Estimates for ideal, clean interfaces

Task: estimate the surrogate r²SCAN+rVV10 result for Pm-3m LaPb3(110) on P4/mmm CuAu(001).
Answer: interfacial work of separation 2.32 J m⁻²

Task: estimate the surrogate r²SCAN+rVV10 result for Zr$_3$Ge (100) [P4$_2$/n] on top of RuS$_2$ (100) [Pa-3] (remark: this method failed a lab check: work of separation).
Answer: interfacial work of separation 3.74 J m⁻²

Q: What does surrogate r²SCAN+rVV10 give for LaYO$_3$ (001) [Pnma] on top of InP (100) [F-43m]?
A: The interfacial work of separation is 1.1 J m⁻².

Task: estimate the surrogate r²SCAN+rVV10 result for Fd-3m PrPt2(100) on Im-3m Fe(100).
Answer: interfacial work of separation 3.51 J m⁻²